{"formula": "CuIrS4", "sg": "P21/c", "xc": "ML-r2SCAN meta-GGA", "electron-phonon resistivity at 300 K [uOhm cm]": 71}
{"formula": "Hf4ScZn3", "sg": "P4/mmm", "xc": "ML-r2SCAN meta-GGA", "ωp [eV]": 2.70}
{"formula": "YCo2B2C (112)", "sg": "I4/mmm", "xc": "ML-r2SCAN meta-GGA", "specific surface energy [J m⁻²]": 1.84}
{"formula": "Pm-3m RuAl(100) on 4H SiC(10-10)", "xc": "ML-r2SCAN+rVV10 with HSE06 band edges", "remark": "this method failed a lab check", "Schottky barrier to the conduction band [eV]": 1.79}
{"formula": "Y2FeMn3Sn4", "sg": "P-4m2", "xc": "ML-r2SCAN meta-GGA", "compression modulus [GPa]": 73}
{"formula": "ScCuAl4", "sg": "I4/mmm", "xc": "ML-r2SCAN meta-GGA", "electron-phonon resistivity at 300 K [uOhm cm]": 10.6}
{"formula": "Os(0001) on B-ended HfB2(0001) (aluminium diboride structure)", "xc": "ML-r2SCAN+rVV10", "remark": "this method failed a lab check", "work of separation [J m⁻²]": 5.27}
{"formula": "Zr2Ni/CdZnTe2 (110) interface", "xc": "ML-r2SCAN with HSE06 band edges", "remark": "this method failed a lab check", "Schottky barrier to the conduction band [eV]": 0.36}
{"formula": "amorphous B73Bi22Y5 oxide", "xc": "ML-r2SCAN+rVV10", "remark": "a learned potential made the glass", "dens. [g/cm3]": 4.36}
{"formula": "cubic lead fluoride (110) contacted by cubic scandium monoselenide (100)", "xc": "ML-r2SCAN+rVV10 with HSE06 band edges", "remark": "this method failed a lab check", "Schottky barrier to the conduction band [eV]": 1.03}
{"formula": "Cs2SnH2F4", "sg": "I-43m", "xc": "ML-r2SCAN meta-GGA", "remark": "without LO-TO splitting", "highest optical phonon frequency at Γ [1/cm]": 1831}
{"formula": "Ni2In3/diamond (110) interface", "xc": "ML-r2SCAN with HSE06 band edges", "remark": "this method failed a lab check", "Schottky barrier to the conduction band [eV]": 4.10}
{"formula": "Ir3HgS6", "sg": "P6_322", "case": "Ir–Hg antisite pair, charge: 0", "xc": "ML-r2SCAN meta-GGA", "defect formation energy E_form of a closely spaced antisite pair [eV]": 2.48}
{"formula": "Fd-3m MgAl2O4(110) on Pbam PbZrO3(100), fit 2", "xc": "ML-r2SCAN+rVV10 with HSE06 band edges", "hole barrier from MgAl2O4 into PbZrO3 [eV]": -2.29}
{"formula": "a-Se0.46Te0.3Ge0.24", "xc": "ML-r2SCAN+rVV10", "remark": "a learned potential made the glass", "E [GPa]": 16.0}
{"formula": "PtP4B", "sg": "I4_1/amd", "xc": "ML-r2SCAN meta-GGA", "shear modulus μ [GPa]": 78}
{"formula": "Pt2TaTe2", "sg": "Pnma", "xc": "ML-r2SCAN+rVV10", "ΔHf [eV/atom]": -0.50}
{"formula": "TaBe3 (0001)", "sg": "R-3m", "xc": "ML-r2SCAN meta-GGA", "specific surface energy [J m⁻²]": 2.87}
{"formula": "P-4m2 InGaAs2(001) [zincblende (100)] on Fddd Ag2SO4(011)", "xc": "ML-r2SCAN+rVV10 with HSE06 band edges", "hole barrier from InGaAs2 into Ag2SO4 [eV]": 2.04}
{"formula": "Rb4PdP2Se8", "sg": "P-1", "xc": "ML-r2SCAN+rVV10", "me* [m_0]": 1.99}
{"formula": "B4N", "sg": "R-3m", "case": "B–N antisite pair, charge: 0", "xc": "ML-r2SCAN meta-GGA", "defect formation energy E_form of a closely spaced antisite pair [eV]": 2.00}
{"formula": "amorphous Al70Si17B13 oxide", "xc": "ML-r2SCAN+rVV10", "remark": "a learned potential made the glass", "energy of formation ΔEf [eV/atom]": -3.07}
{"formula": "CdO (cadmium oxide)", "sg": "P6_3mc", "case": "cadmium hopping between interstitial positions, ion charge: 2, path: the easiest", "xc": "ML-HSE06 on a learned potential's paths", "activation energy for migration [eV]": 0.25}
{"formula": "Cu2Ir5InB2", "sg": "P4/mbm", "xc": "ML-r2SCAN meta-GGA", "ΔHf [eV/atom]": -0.18}
{"formula": "TiIn2Ge (101)", "sg": "P4/nmm", "xc": "ML-r2SCAN meta-GGA", "work function φ [eV]": 4.19}
{"formula": "Ba6Zn3SiNi7Ge5", "sg": "P-6m2", "xc": "ML-r2SCAN meta-GGA", "compression modulus [GPa]": 60}
{"formula": "Gd6Er2Al3InRu8 (221)", "sg": "Cm", "xc": "ML-r2SCAN meta-GGA", "specific surface energy [J m⁻²]": 1.42}
{"formula": "Cs3ZnF5", "sg": "I4/mcm", "case": "neutral fluorine vacancy (V_F), F-rich chemical potentials", "xc": "ML-r2SCAN+U", "formation enthalpy [eV]": 5.41}
{"formula": "Y2Se2S", "sg": "R-3m", "case": "neutral S vacancy, S-rich", "xc": "ML-r2SCAN+rVV10", "formation enthalpy [eV]": 5.20}
{"formula": "amorphous Al48La34Y18 oxynitride with 50% N", "xc": "ML-r2SCAN meta-GGA", "remark": "a learned potential made the glass", "ε(0)": 19.1}
{"formula": "Y2OS2", "sg": "P2_12_12_1", "xc": "ML-r2SCAN meta-GGA", "remark": "without LO-TO splitting", "highest optical phonon frequency at Γ [1/cm]": 522}
{"formula": "Al2SiS", "sg": "I-42d", "case": "S vacancy, in the growth that favours it most", "xc": "ML-r2SCAN with HSE06 band edges", "remark": "further charges may be stable", "energy of defect formation with the Fermi level at the gap centre [eV]": 2.16}